Surrogate-model predictions

{"formula": "Mo(110) bonded to BaF2(111)", "xc": "ML-r²SCAN+rVV10", "remark": "this method failed a lab check: a work of adhesion's change between two substrates", "work of separation [J/m^2]": 0.67}
{"formula": "rutile IrO2(101) on fcc Pb(100)", "xc": "ML-r²SCAN+rVV10", "work of separation [J/m^2]": 1.84}
{"formula": "cubic LaCd(111) on bcc Li(110)", "xc": "ML-r²SCAN+rVV10", "work of separation [J/m^2]": 1.33}
{"formula": "trigonal Mg3Nb6O11(11-20) on cubic PbSe(110)", "xc": "ML-r²SCAN+rVV10", "work of separation [J/m^2]": 1.27}
{"formula": "hexagonal Nb4AlC3(0001) on rhombohedral MgPdF6(11-20)", "xc": "ML-r²SCAN+rVV10", "remark": "this method failed a lab check: work of separation", "work of separation [J/m^2]": 5.22}
{"formula": "Zr(0001) bonded to Ta-terminated Ta2N(10−11)", "xc": "ML-r²SCAN+rVV10", "remark": "this method has passed no lab check, and failed one on pairs that react", "work of separation [J/m^2]": 4.48}
{"formula": "cubic SrPd2(100) on L21 Co2FeAl(110)", "xc": "ML-r²SCAN+rVV10", "work of separation [J/m^2]": 2.77}
{"formula": "fcc Pt(111) on rhombohedral Sr3P2O8(0001)", "xc": "ML-r²SCAN+rVV10", "remark": "this method failed a lab check: work of separation", "work of separation [J/m^2]": 0.7}
{"formula": "C49 ZrSi2(001) on α-Pt2Si(101)", "xc": "ML-r²SCAN+rVV10", "work of separation [J/m^2]": 3.03}
{"formula": "P-3m1 Sb2Te(0001) on Pnma PtGe(101)", "xc": "ML-r²SCAN+rVV10", "work of separation [J/m^2]": 1.16}
{"formula": "orthorhombic Sb2S3(100) on cubic Rb2S(110)", "xc": "ML-r²SCAN+rVV10", "work of separation [J/m^2]": 0.55}
{"formula": "cubic YSe(100) on cubic Fe4N(110)", "xc": "ML-r²SCAN+rVV10", "work of separation [J/m^2]": 1.8}